Within ML-r2SCAN with HSE06 band edges, a carbon vacancy in C2 Mg3 N4 Sn2 W1 in P-1, no. 2 (remark: further charges may be stable) is found to have a transition level ε(0/1-) measured from the VBM of 1.24 eV. Rhodium incorporated on the cadmium sublattice in Al4 As4 Cd1 Se1 in R3m, no. 160 was studied in ML-r2SCAN with HSE06 band edges (remark: further charges may be stable), where its transition level ε(0/1-) measured from the VBM equals 1.29 eV. Li on Mg's site in MgBeS2 in I-42d was studied in ML-r2SCAN with HSE06 band edges (remark: further charges may be stable), where its transition level ε(0/1-) measured from the VBM equals 1.06 eV. Antimony incorporated on the sulfur sublattice in zinc phosphorus trisulfide in C2/m, no. 12 was studied in ML-r2SCAN+rVV10 with HSE06 band edges (remark: further charges may be stable), where its transition level ε(0/1-) measured from the VBM equals 1.49 eV. Magnesium incorporated on the strontium sublattice in H3 N1 O6 Sr2 in P-62m, no. 189 was studied in ML-r2SCAN with HSE06 band edges (remark: further charges may be stable), where its transition level ε(0/1-) measured from the VBM equals 4.76 eV. Within ML-r2SCAN+rVV10 with HSE06 band edges, aluminum incorporated on the magnesium sublattice in Ag1 Ga1 Mg2 Te4 in I-42m, no. 121 (remark: further charges may be stable) is found to have a transition level ε(0/1-) measured from the VBM of 2.07 eV. Calcium on the lanthanum site in Ca2 La1 O6 Ta1 in R3, no. 146 was studied in ML-r2SCAN with HSE06 band edges (remark: further charges may be stable), where its transition level ε(0/1-) measured from the VBM equals 1.04 eV. Within ML-DD-RSH-CAM, N on Sb's site in Mg2SbN3 in C2/c (remark: further charges may be stable) is found to have a transition level ε(0/1-) measured from the VBM of 2.16 eV. Within ML-HSE06, indium incorporated on the hafnium sublattice in Hf1 Mg2 O4 in C2/m, no. 12 (remark: further charges may be stable) is found to have a transition level ε(0/1-) measured from the VBM of 0.95 eV. Lithium incorporated on the cadmium sublattice in As1 Cd1 Ge1 P1 in Cc, no. 9 was studied in ML-HSE06 (remark: further charges may be stable), where its transition level ε(0/1-) measured from the VBM equals 0.00 eV. A hafnium vacancy in ordered Ti0.3Hf0.7O2 in Cmmm, no. 65 was studied in ML-HSE06 (remark: further charges may be stable), where its transition level ε(0/1-) measured from the VBM equals 1.18 eV. Nitrogen incorporated on the sulfur sublattice in Lu1 S4 Y1 in Cm, no. 8 was studied in ML-r2SCAN with HSE06 band edges (remark: further charges may be stable), where its transition level ε(0/1-) measured from the VBM equals 1.11 eV. Within ML-HSE06, aluminum incorporated on the tin sublattice in zinc hexafluorostannate in R-3, no. 148 (remark: further charges may be stable) is found to have a transition level ε(0/1-) measured from the VBM of 1.36 eV. Within ML-HSE06, silicon incorporated on the arsenic sublattice in chalcopyrite GaSb0.5As0.5 (remark: further charges may be stable) is found to have a transition level ε(0/1-) measured from the VBM of 0.00 eV. Within ML-HSE06, a germanium vacancy in ordered Mg0.5Zn0.5AlGaGeN4 in P-1, no. 2 (remark: further charges may be stable) is found to have a transition level ε(0/1-) measured from the VBM of 2.26 eV. Within ML-HSE06, F on S's site in SiSeS in Cmmm (remark: further charges may be stable) is found to have a transition level ε(0/1-) measured from the VBM of 2.02 eV. A nickel vacancy in Li1 Ni1 Pa1 Se3 in P21/m, no. 11 was studied in ML-HSE06 (remark: further charges may be stable), where its transition level ε(0/1-) measured from the VBM equals 0.28 eV. Hafnium incorporated on the silicon sublattice in silicon nitride in P63/m, no. 176 was studied in ML-PBE0 (remark: further charges may be stable), where its transition level ε(0/1-) measured from the VBM equals 5.12 eV. Nitrogen incorporated on the oxygen sublattice in monocalcium aluminate in P21/m, no. 11 was studied in ML-r2SCAN with HSE06 band edges (remark: further charges may be stable), where its transition level ε(0/1-) measured from the VBM equals 2.45 eV. A hafnium vacancy in Co1 Hf2 Ir1 Sb2 in Pm, no. 6 was studied in ML-r2SCAN with HSE06 band edges (remark: further charges may be stable), where its transition level ε(0/1-) measured from the VBM equals 0.41 eV. Boron incorporated on the tin sublattice in ordered ZnSnAs1.5P0.5 in C2, no. 5 was studied in ML-r2SCAN+rVV10 with HSE06 band edges (remark: further charges may be stable), where its transition level ε(0/1-) measured from the VBM equals 0.00 eV. Within ML-r2SCAN+rVV10 with HSE06 band edges, vanadium incorporated on the molybdenum sublattice in ordered MoSe1.5S0.5 in P3m1, no. 156 (remark: further charges may be stable) is found to have a transition level ε(0/1-) measured from the VBM of 0.10 eV. Within ML-r2SCAN with HSE06 band edges, N on O's site in Ba2LaSc2AlO8 in Pmc21 (remark: further charges may be stable) is found to have a transition level ε(0/1-) measured from the VBM of 1.99 eV. Within ML-HSE06, La on Ba's site in BaAl2O(BO3)2 in R32 (remark: further charges may be stable) is found to have a transition level ε(0/1-) measured from the VBM of 6.00 eV. Within ML-HSE06, silicon incorporated on the tungsten sublattice in tungsten disulphide in R3m, no. 160 (remark: further charges may be stable) is found to have a transition level ε(0/1-) measured from the VBM of 0.46 eV. A boron vacancy in NaH8BC4O4 in C2/c, no. 15 was studied in ML-HSE06 (remark: further charges may be stable), where its transition level ε(0/1-) measured from the VBM equals 3.06 eV. Within ML-r2SCAN with HSE06 band edges, Mg on Ga's site in GaFe3O6 in R-3 (remark: further charges may be stable) is found to have a transition level ε(0/1-) measured from the VBM of 0.58 eV. N on O's site in Bi2O3 in P21/c was studied in ML-r2SCAN with HSE06 band edges (remark: further charges may be stable), where its transition level ε(0/1-) measured from the VBM equals 0.92 eV. Within ML-r2SCAN+rVV10 with HSE06 band edges, cobalt incorporated on the magnesium sublattice in ordered Mg0.5Zn0.5Se in R3m, no. 160 (remark: further charges may be stable) is found to have a transition level ε(0/1-) measured from the VBM of 2.69 eV. Within ML-HSE06, fluorine incorporated on the tellurium sublattice in ordered Mg0.5Cd0.5Te in P3m1, no. 156 (remark: further charges may be stable) is found to have a transition level ε(0/1-) measured from the VBM of 1.55 eV. Within ML-HSE06, Ti on Al's site in CaAlF5 in C2/c (remark: further charges may be stable) is found to have a transition level ε(0/1-) measured from the VBM of 7.91 eV. Within ML-r2SCAN with HSE06 band edges, Sm on Te's site in Fe2Te3O8 in C2/c (remark: further charges may be stable; 4f levels left out) is found to have a transition level ε(0/1-) measured from the VBM of 1.18 eV.